Estimated by a model fitted to DFT

Compound, Space group, Case, Functional, Remark, Result
C-type yttria, -, defect pair of interstitial vanadium and a S-on-O substitution, estimated hybrid DFT (HSE06), shallow levels aren't counted, transition level below conduction band (-1/-2) 0.05 eV
monoclinic ZrO2, -, substitutional F on the O site next to a single Be interstitial, surrogate HSE06, shallow levels aren't counted, +3/+1 level below the conduction band minimum 1.18 eV
4H-SiC, P63mc, Ga on C's site next to interstitial Li, surrogate HSE06, shallow levels aren't counted, transition level below conduction band (+2/+1) 2.93 eV
monoclinic HfO2, P21/c, complex of substitutional Zr on the Hf site and an interstitial K atom at nearest-neighbour separation, ML-HSE06, shallow levels aren't counted, CBM-referenced depth of ε(0/-1) 0.21 eV
β-Si3N4, -, 1NN complex of Ca substituting for Si with Ge occupying one Si site, ML-estimated HSE06, shallow levels aren't counted, transition level below conduction band (0/-1) 4.45 eV
alpha-quartz SiO2, P3221, P_Si-Be_i pair, ML-HSE06, shallow levels aren't counted, transition level below conduction band (+1/-1) 1.25 eV
h-BN, -, Si replacing a N atom paired with Zr on the B site, ML-predicted HSE06, shallow levels aren't counted, ε(+3/+2) measured down from the conduction band edge 4.99 eV
c-Si, -, Te on Si's site next to interstitial Fe, ML-predicted HSE06, shallow levels aren't counted, CBM-referenced depth of ε(+2/+1) 0.58 eV
bixbyite In2O3, -, S_O-Zn_In complex, surrogate HSE06, shallow levels aren't counted, +5/+3 transition level relative to the CBM (downward) 1.41 eV
wurtzite AlN, -, O on N's site next to Zr on Al's site, ML-predicted HSE06, shallow levels aren't counted, +1/0 transition level relative to the CBM (downward) 1.34 eV
"SiGe, ordered as zinc blende (the real alloy is random)", -, substitutional P on the Ge site in the first coordination shell of H at a site normally held by Si, ML-estimated HSE06, shallow levels aren't counted, transition level below conduction band (0/-1) 0.93 eV
hexagonal La2O3, -, first-neighbour pair formed by the Mn_La substitutional defect and one O atom in an interstitial position, surrogate HSE06, shallow levels aren't counted, charge transition level (0/-2) below the conduction band minimum 3.22 eV
2H-Se2W, -, interstitial C next to interstitial vanadium, ML-hybrid DFT (HSE06), shallow levels aren't counted, trap depth E_c − E_t (3+/2+) 1.33 eV
zinc-blende ZnSe, -, Si in place of one Se atom beside an O_Se substitution, ML-HSE06, shallow levels aren't counted, depth of the -1/-2 level below the CBM 0.89 eV
wurtzite GaN, -, Zr_Ga substitutional defect paired with an extra Ga atom between lattice sites at nearest-neighbour distance, estimated HSE06, shallow levels aren't counted, energy of the +4/+2 transition below the conduction band bottom 1.68 eV
HfZrO4, Pc, "Cu on Hf's site next to Y on Hf's site, an ordered alloy", ML-estimated HSE06, shallow levels aren't counted, distance of the 0/-1 level below the conduction band 4.67 eV